Learned estimates of DFT results for real and hypothetical materials (not first-principles results).

Calculations on BiGaCr2S6 (P21/m) with ML-GW (G0W0@r2SCAN) yield a predicted band gap of 1.9 eV.

With ML-hybrid DFT (HSE06), we obtain for Zn₉BO₉N (Cm, #8) a predicted band gap of 2.4 eV.

Calculations on Cs₂EuNb₅O₁₅ (P2/c, #13) with ML-hybrid DFT (HSE06) yield a predicted band gap of 3.3 eV.

Calculations on MgGaON (Pca2₁, #29) with ML-hybrid DFT (HSE06) yield a predicted band gap of 3.5 eV.

With ML-hybrid DFT (HSE06), we obtain for Al₃Si₂Ru (P4₂/mmc, #131) a predicted band gap of 0.0 eV.

Calculations on Fr2W2O7 (P-1) with ML-hybrid DFT (HSE06) yield a predicted band gap of 5.5 eV.

With ML-hybrid DFT (HSE06), we obtain for Sn₅H₂₅Se₁₂S₈Cl₂₀O₁₀ (P312, #149) a predicted band gap of 0.9 eV.

Calculations on C₂₀H₃₆I₂N₄NiO₂ (P-1, #2) with ML-hybrid DFT (HSE06) yield a predicted band gap of 3.9 eV.

Calculations on Ca₅GeP₂ (P2₁/c, #14) with ML-hybrid DFT (HSE06) yield a predicted band gap of 0.9 eV.

With ML-hybrid DFT (HSE06), we obtain for SrCoN₃ (Cmcm, #63) a predicted band gap of 0.2 eV.

Calculations on In5Ga6Te3P9 (I-42m) with an ML model of an optimally tuned hybrid with spin-orbit coupling yield a predicted band gap of 1.6 eV.

Calculations on C₁₁H₁₁N₅O₅ (P-1, #2) with ML-DD-r2SCANH with spin-orbit coupling yield a predicted band gap of 4.3 eV.

Calculations on PbBi₄Ge₅O₁₈ (Pm, #6) with ML-DD-r2SCANH with spin-orbit coupling yield a predicted band gap of 4.3 eV.

With ML-hybrid DFT (HSE06), we obtain for MgIn₂I₄ (P4₂/mbc, #135) a predicted band gap of 2.4 eV.

With ML-hybrid DFT (HSE06), we obtain for LiCdSbO4 (Imma) a predicted band gap of 3.2 eV.

With ML-hybrid DFT (HSE06), we obtain for Cd₂IZn₅ (P222₁, #17) a predicted band gap of 0.0 eV.

With ML-DD-r2SCANH with spin-orbit coupling, we obtain for Li₄Cd₅Ag₆Br₂₀ (P2, #3) a predicted band gap of 4.0 eV.

Calculations on BeWSiO₆ (P1, #1) with ML-hybrid DFT (HSE06) yield a predicted band gap of 4.4 eV.

Calculations on K₆Na₃TaNb₂Ge₁₅O₄₂ (P1, #1) with ML-hybrid DFT (HSE06) yield a predicted band gap of 5.0 eV.

With ML-DD-RSH-CAM with spin-orbit coupling, we obtain for NaSr₂CuNCl₄ (P-3m1, #164) a predicted band gap of 3.4 eV.

With ML-hybrid DFT (HSE06), we obtain for CsAu₃Th₃Te₃ (P-31m, #162) a predicted band gap of 0.0 eV.

Calculations on GdGaTeO₆ (P-31c, #163) with ML-hybrid DFT (HSE06) yield a predicted band gap of 5.2 eV.

With ML-hybrid DFT (HSE06), we obtain for CsRuInH₆ (P312, #149) a predicted band gap of 3.1 eV.

With ML-hybrid DFT (HSE06), we obtain for NbIn31Sb8As24 (R3m) a predicted band gap of 0.3 eV.

With ML-HSE06+D3, we obtain for ScGeS (P-3m1, #164) a predicted band gap of 0.0 eV.

With ML-hybrid DFT (HSE06), we obtain for LiMgHg₂ZnAlS₆ (P1, #1) a predicted band gap of 2.7 eV.

With ML-hybrid DFT (HSE06), we obtain for potassium bismuth sulfide (KBiS₂) (P2₁/c, #14) a predicted band gap of 2.2 eV.

Calculations on SrPuH2Cl8 (C2/m) with ML-hybrid DFT (HSE06) yield a predicted band gap of 2.6 eV.

With ML-hybrid DFT (HSE06), we obtain for UCrH₂₀C₁₆N₈O₁₂ (P2₁/c, #14) a predicted band gap of 3.8 eV.

With ML-HSEsol, we obtain for Cs₁₆Bi₇InCl₄₀ (Cm, #8) a predicted band gap of 4.1 eV.

With ML-hybrid DFT (HSE06), we obtain for BaCaZnAs₂ (Cmc2₁, #36) a predicted band gap of 1.0 eV.

Calculations on Co₂VSe₄ (Pmmm, #47) with ML-hybrid DFT (HSE06) yield a predicted band gap of 0.0 eV.